orthorhombic YSb$_3$O$_9$ (Cmcm, No. 63)
functional: ML-r2SCAN
predicted least direct gap with spin-orbit coupling: 2.4 eV